Estimated by a model fitted to DFT

Within ML-predicted r2SCAN, the Sc_Si-V_Si pair carrying total charge -2 in SiC (P63mc) (4H) is found to have an activation energy for migration of 3.52 eV.
An extra K atom between lattice sites directly beside the C_O substitutional defect in HfZrO4 (Pc) (an ordered alloy) was studied in ML-predicted HSE06, where its binding energy (positive if they attract) (between neutral defects) equals 2.73 eV.
Within surrogate HSE06, the C_O-Na_Si pair in alpha-quartz SiO2 (P3221) (remark: shallow levels aren't counted) is found to have a +2/+1 charge-state transition energy above the VBM of 2.5 eV.
Within surrogate HSE06, a complex of a Cl atom occupying an O site and Zn on the Zr site in monoclinic ZrO2 (remark: shallow levels aren't counted) is found to have a transition level above valence band (+3/+1) of 0.65 eV.
B interstitial [-1] in GeO2 (α-quartz) was studied in surrogate r2SCAN, where its migration barrier equals 2.18 eV.
The Ta_La-F_i pair in rhombohedral LaAlO3 was studied in ML-HSE06, where its association energy for Ta_La(+2) + F_i(0) → Ta_La–F_i(+2) equals 0.32 eV.
The Y-on-Ga substitution paired with one Fe atom in place of a host Ga atom at nearest-neighbour distance in β-Ga2O3 was studied in surrogate HSE06, where its binding energy of the +1 complex equals 0.19 eV.
Within surrogate HSE06, a nearest-neighbor pair of C substituting for N and a B atom occupying a Si site in β-Si3N4 is found to have a binding energy associated with B_Si(-1) + C_N(0) → B_Si–C_N(-1) of 0.25 eV.
A Sb_Ga substitution next to an O atom at an interstitial site in InGaZnO4 (P2/m) (an ordered alloy) was studied in surrogate HSE06 (remark: shallow levels aren't counted), where its position of the +2/0 level above the VBM equals 1.68 eV.
Within ML-estimated HSE06, the W_Al-Na_i complex in wurtzite AlN is found to have a complex binding energy with E_F at mid-gap of -0.29 eV.
Within ML-estimated HSE06 hybrid DFT, a vanadium interstitial defect neighboring hafnium substituting for aluminum in θ-alumina (C2/m) is found to have an Eb (energy cost of separating the pair) for Hf_Al• + vanadiumᵢ•• → (Hf_Al–vanadiumᵢ)••• of -1.07 eV.
A complex of an As_Si substitution and a vacant Si site in orthorhombic Si2N2O was studied in ML-predicted HSE06, where its fixed-charge binding energy for As_Si(+1) + v_Si(-1) → As_Si–v_Si(0) equals 1.88 eV.
Within estimated HSE06, the F_i defect adjacent to interstitial N in cubic diamond (C) is found to have an energy lowering upon pairing, F_i(-1) + N_i(+1) → F_i–N_i(0) of 2.8 eV.
Within ML-predicted HSE06, Sr occupying one La site with an interstitial Na atom as its nearest neighbour in A-La2O3 (remark: shallow levels aren't counted) is found to have a location of ε(0/-2) above the valence band edge of 5.24 eV.
Within ML-HSE06, the nearest-neighbour pair of Ga on the P sublattice and La occupying one In site in zinc-blende InP is found to have a binding energy of the complex formed via Ga_P(-2) + La_In(0) → Ga_P–La_In(-2) of -0.09 eV.
Within ML-HSE06, the 1NN complex of an interstitial Cu atom with the Si vacancy in diamond cubic Si (Fd-3m) is found to have a complex binding energy for total charge +1 of 1.22 eV.
Within surrogate HSE06, a nearest-neighbor pair of a vacant Si site and substitutional Be on the Hf sublattice in HfSiO4 (I41/amd) (remark: shallow levels aren't counted) is found to have a E(0/-1) − E_VBM of 1.66 eV.
The P_Ir–V_Ir complex in fcc Ir was studied in estimated r2SCAN, where its energy barrier for diffusion (excluding formation) equals 1.65 eV.
An Ag_Ge substitution paired with nitrogen at a germanium site in diamond-cubic Ge (Fd-3m) was studied in ML-estimated HSE06, where its binding energy (positive if they attract) (Fermi level at mid-gap) equals 1.65 eV.
Within ML-r2SCAN, Au atom at an interstitial site carrying total charge 0 in BN (hexagonal) is found to have a long-range migration barrier of 0.2 eV.
The I_Se substitutional defect in the first coordination shell of interstitial F in zinc-blende ZnSe was studied in ML-HSE06, where its reaction energy gain for I_Se(+1) + F_i(-1) → I_Se–F_i(0) equals 0.57 eV.
Within estimated HSE06, the Be_Cu-Cd_Cu complex in cuprite Cu2O is found to have a binding energy (positive if they attract) (Fermi level at the conduction band's bottom) of 0.4 eV.
Mobile interstitial Ga carrying total charge +3 in zircon, ZrSiO4 was studied in ML-r2SCAN, where its kinetic barrier to long-range diffusion equals 0.33 eV.
Within estimated HSE06, the nearest-neighbour configuration of an interstitial O atom and the H_i defect in wurtzite ZnO is found to have a binding energy with pair and constituents neutral of 0.31 eV.